Machine-learning estimates, not calculations

formula	space group	case	method	remark	result
hexagonal La2O3	-	Ni substituting for La and a single Ta atom replacing La side by side	estimated HSE06	-	charge-neutral pair binding energy 4.25 eV
monoclinic HfO2	P21/c	Li-on-Hf substitution immediately neighbouring N on the O sublattice	ML-predicted HSE06	-	binding energy (Fermi level at mid-gap) -0.78 eV
bulk 2H-WS2	-	Ca substituting for W paired with Te replacing a S atom	surrogate HSE06	-	association energy for Ca_W(0) + Te_S(0) → Ca_W–Te_S(0) 0.59 eV
monoclinic ZrO2	P21/c	Mg replacing a Zr atom beside substitutional C on the Zr sublattice	estimated HSE06	-	fixed-charge binding energy for C_Zr(-4) + Mg_Zr(-2) → C_Zr–Mg_Zr(-6) -0.93 eV
rutile TiO2	P42/mnm	N on the O site paired with substitutional Re on the Ti sublattice	ML-predicted HSE06	-	fixed-charge binding energy (q = -1) 0.18 eV
2H-MoS2	P63/mmc	Li atom occupying a Mo site beside Cl in place of one S atom	ML-HSE06	-	defect-pair binding energy for Cl_S(0) + Li_Mo(-2) → Cl_S–Li_Mo(-2) 2.03 eV
diamond cubic Si	Fd$\bar{3}$m, no. 227	defect pair of interstitial Cu and interstitial vanadium	surrogate hybrid DFT (HSE06)	shallow levels aren't counted	(0/+) thermodynamic transition level above the valence band edge 0.69 eV
HfZrO4	Pc	single S atom replacing O immediately neighbouring Sc on the Hf sublattice, an ordered alloy	ML-HSE06	shallow levels aren't counted	location of ε(+7/+5) above the valence band edge 0.71 eV
beta-Ga2O3	C2/m	C on O's site next to interstitial Cl	ML-estimated HSE06	shallow levels aren't counted	+5/+3 level relative to the VBM 1.4 eV
BAs	F-43m	Ge migration by the interstitial mechanism, zinc-blende, charge 0	estimated r2SCAN	-	kinetic barrier to long-range diffusion 1.52 eV
α-quartz SiO2	-	C_O-Cd_Si pair	surrogate HSE06	-	association energy for C_O(-1) + Cd_Si(-2) → C_O–Cd_Si(-3) -1.39 eV
zinc-blende InP	-	Cr_i-O_i complex	estimated HSE06	-	binding energy of the complex formed via Cr_i(+1) + O_i(0) → Cr_i–O_i(+1) 0.37 eV
C-type Sc2O3	-	first-neighbour pair formed by a single As atom replacing Sc and the As-on-O substitution	surrogate HSE06	shallow levels aren't counted	energy of the -1/-3 transition above the valence band top 4.84 eV
alpha-SnO	-	Sc occupying one Sn site immediately neighbouring Ag substituting for Sn	surrogate HSE06	shallow levels aren't counted	+1/0 charge-state transition energy above the VBM 0.02 eV
SiGe, ordered as zinc blende (the real alloy is random)	-	interstitial Co next to interstitial Cr	ML-estimated HSE06	shallow levels aren't counted	+2/+1 ionization level above the VBM 0.32 eV
alpha-Al2O3	R-3c	Te in place of one O atom paired with a Cu atom at an interstitial site	estimated HSE06	shallow levels aren't counted	thermodynamic charge transition level (+1/-1) from the valence band 7.04 eV
YOF	-	W interstitial with charge +6, rhombohedral	ML-r2SCAN	-	diffusion barrier 2.74 eV
CoSi2	Fm-3m	He on interstitial sites, fluorite-type	ML-r2SCAN	-	migration barrier 0.28 eV
bixbyite In2O3	-	Mo on In's site next to Ti on In's site	ML-estimated HSE06	-	charge-conserving binding energy for Mo_In(+3) + Ti_In(+1) → Mo_In–Ti_In(+4) -0.76 eV
wurtzite AlN	-	N_Al-S_N complex	estimated HSE06	-	defect-pair binding energy for N_Al(+2) + S_N(+1) → N_Al–S_N(+3) 0.03 eV
CaF2	Fm-3m	single Cl interstitial paired with H at an interstitial site at nearest-neighbour distance	ML-estimated HSE06	shallow levels aren't counted	+2/+1 level relative to the VBM 1.85 eV
wurtzite GaN	P63mc	complex of an extra, interstitial chlorine atom and a sodium atom at an interstitial site	ML-predicted HSE06	shallow levels aren't counted	thermodynamic charge transition level (+1/0) from the valence band 2.1 eV
antiferrodistortive SrTiO3	-	Ag_Sr-Mn_Ti complex	ML-estimated HSE06	shallow levels aren't counted	-1/-2 thermodynamic level (from VBM) 1.67 eV
CdTe	-	pair made of interstitial vanadium and Ga replacing Cd	ML-HSE06	-	binding energy (positive if they attract) (between neutral defects) 0.26 eV
β-Si3N4	P63/m	nearest-neighbor pair of a Ta_Si substitution and substitutional Hf on the Si sublattice	ML-predicted HSE06	-	association energy for Hf_Si(0) + Ta_Si(+1) → Hf_Si–Ta_Si(+1) 0.16 eV
rock-salt MgO	-	complex of Li on the Mg site and a K interstitial	ML-HSE06	-	binding energy with the Fermi level at mid-gap 0.8 eV
hafnon (hafnium orthosilicate)	-	tantalum-on-hafnium substitution next to a vanadium interstitial	ML-estimated HSE06	shallow levels aren't counted	transition level above valence band (0/-1) 5.52 eV
zinc-blende ZnTe	-	first-neighbour pair formed by an interstitial Li atom and one Mn atom in an interstitial position	estimated HSE06	-	binding energy with pair and constituents neutral 0.65 eV
diamond-cubic Ge	Fd-3m	nearest-neighbour configuration of the Se_Ge substitutional defect and the Li interstitial	surrogate HSE06	-	binding energy (positive if they attract) (Se_Ge(+2) + Li_i(+1) + 2 e⁻ → Se_Ge–Li_i(+1)) 0.16 eV
zinc-blende ZnS	-	F(i)(+1)	ML-r2SCAN	-	activation energy for migration 1.23 eV
crystalline InGaZnO4, with Ga and Zn ordered in rows	-	P on the Zn site beside Li on the Zn site	ML-estimated HSE06	-	binding energy of the pair in charge state +2 1.26 eV
ZrSiO4	I41/amd	complex of Hf substituting for Zr and N on the O site	ML-estimated HSE06	-	binding energy for E_F pinned at the valence band's top -0.04 eV